At the ML-DFT (r2SCAN) level, CaGa2C2 [P-3m1] shows a valence-band hole effective mass of 0.5 m₀.